Source of all values: a machine-learned model estimating the named method's output, not calculations or measurements. Some random noise has been added.

Within the estimated r²SCAN approximation, the segregation energy per atom (most stable interface position minus a position inside the semiconductor) for interstitial Cl at the a-Nb2O5/Si(100) interface (remark: an idealized interface; a learned potential made the glass) takes the value about -5.36 eV.
What does estimated r²SCAN give for the segregation energy (best interface site versus semiconductor bulk, negative values favour pile-up) of interstitial Cr at the boundary between Si(111) and a film of ZrW2 (remark: an idealized interface)? -2.15 eV.
The work of separation obtained with estimated r²SCAN for Al(001) on Mg-terminated KMgF3(001) with C at a dose of 7.6e14 cm^-2 between them (remark: not checked against measurements) is 0.66 J m⁻².
The estimated HSE number for the binding energy of the complex (neutral pair from neutral constituents, isolated defects minus complex) of Cu on Si's site next to interstitial C in α-quartz SiO2 (P3221) is 4.9 eV.
For an interstitial vanadium atom bound to a vacant site bordered by one B in substitutional positions in diamond-cubic Ge (Fd-3m), the interstitial binding energy (relative to the existing neutral cluster and a distant neutral interstitial, positive if bound) expected from estimated HSE is 4.56 eV.
If you need the bulk-to-interface transfer energy (dopant energy at the best interface site minus that in the semiconductor) for the Sn-on-Si substitution at the Si(100) face beneath a layer of Ti (remark: an idealized interface), estimated r²SCAN gives -0.3 eV.
We consider a S–F defect pair (S_i–F_Si) in Si, for which the estimated HSE E_bind (neutral defects, energy released on pairing) is 3.78 eV.
When an extra vanadium atom between lattice sites placed at the Nb2Se3-on-Si(110) interface (remark: an idealized interface) is treated with estimated r²SCAN, the minimum segregation energy (interface minus semiconductor interior, at the most favourable site) is -1.8 eV.
For As on O's site next to interstitial W in rutile SnO2 (P42/mnm), we find the estimated HSE Eb for neutral pair from neutral constituents (isolated defects minus complex) to be 2.32 eV.
Our estimated HSE estimate of the pair stabilization energy (energy saved by combining two neutral defects into a neutral complex) for single-layer MoSe2 containing an adsorbed Li atom and an added Cr atom on top of the layer as nearest neighbours is 0.9 eV.
